CaGeSe3 (C2/c); ML-r2SCAN, of the electrons alone, at long wavelengths; refractive index (RI) 2.51
RaMnV2O8 (C2/m); ML-r2SCAN+U and HSE06; refractive index (RI) 2.02
cubic Pd₂La₂O₇ (Fd3̄m, cubic); ML-DFT-r2SCAN; refractive index (RI) 2.94
MgCaLi2P2 (P-3m1); ML-DFT-HSE06; refractive index (RI) 2.68
triclinic K₃NdAs₂O₈ (P1̄, triclinic); ML-DFT-HSE06; refractive index (RI) 1.659
cubic SnZrSr₂O₆ (Fm3̄m, cubic); ML-DFT-HSE06; refractive index (RI) 1.94
orthorhombic Sc₂OF₃ (Amm2, orthorhombic); ML-r2SCAN+U and HSE06; refractive index (RI) 2.08
rhombohedral ThAl₂SrO₆ (R32, rhombohedral); ML-DFT-HSE06; refractive index (RI) 1.96
tetragonal MoTiFeO₆ (P4₂nm, tetragonal); ML-DFT-HSE06; refractive index (RI) 2.66
tetragonal VCoAsO₆ (P4₂nm, tetragonal); ML-r2SCAN+U and HSE06; refractive index (RI) 2.49
triclinic NiAs₂F₁₂ (P1̄, triclinic); ML-r2SCAN+U+rVV10 and HSE06; refractive index (RI) 1.464
triclinic Cd₂V₃Nb₄As₄O₂₆ (P1̄, triclinic); ML-DFT-r2SCAN; refractive index (RI) 2.27
monoclinic W₂SrO₇ (P2₁, monoclinic); ML-HSE06, of the electrons alone, at long wavelengths; refractive index (RI) 1.93
tetragonal HfPbO₄ (I4₁/a, tetragonal); ML-PBE0, of the electrons alone, at long wavelengths; refractive index (RI) 2.28
tetragonal CdC₂ (I4₁22, tetragonal); ML-DFT-HSE06; refractive index (RI) 2.25
cubic calcium fluoride (P2₁3, cubic); ML-DFT-r2SCAN; refractive index (RI) 1.484